Estimates, from a fitted model

ML-estimated melting temperature [K]:
Cs₃Rb₂Bi₂I₁₁: 790
Rh₅Sn₇: 1412
PrRe₂Si₂ (I4/mmm, No. 139): 2312
Ni₂Xe₃I₁₀: 543
PtBr₂: 677
K₂GeO₂S₂: 825
RbZnCl₃: 596
Li₁₇Ge₄: 975
NdNbN: 2121
LaGdO₃: 2516
Eu5Ni6Sn9: 1288
Nd₂Zr₃POs: 1560
GdTa: 1903
KMgCl3: 831
K₂CoSiS₄: 1166
K6Hf3PBr23: 792
Sr(BH₄)₂: 724
KPb₂Br₅: 708
YRh₁₁: 2062
CoH₅: 379
Cmcm TlPbCl3: 627
Rb₂MgGe₅S₁₂: 964
I4/mcm In5Ge3: 445
Sr₄Ta₂Se₉ (P3̄c1, No. 165): 1514